Estimates, from a fitted model

# ML-estimated volume per atom [Å³]; ML-estimated formation enthalpy [eV atom⁻¹]; ML-estimated room-temperature thermal conductivity [W/mK]; ML-estimated modulus of compression [gigapascals]
Ta<sub>3</sub>SiC = 14.2, -0.64, 20, 256
K<sub>2</sub>La<sub>2</sub>Sb<sub>2</sub>S<sub>7</sub> = 27, -1.4, 0.9, 28.2
Ca2MgO3 = 12.3, -3.2, 11, 122
KScNdAs<sub>2</sub>HO<sub>9</sub> = 13.6, -2.5, 2.0, 76
NGe<sub>4</sub> = 18.5, 0.06, 17, 67
YbTlTe2 = 33, -1.1, 0.8, 33.9
BPH<sub>4</sub>TaO<sub>4</sub>F = 11.4, -1.8, 1.9, 26.0
Cs<sub>3</sub>Sb<sub>2</sub>N<sub>2</sub>O<sub>6</sub>F<sub>7</sub> = 18.0, -1.8, 0.8, 20.7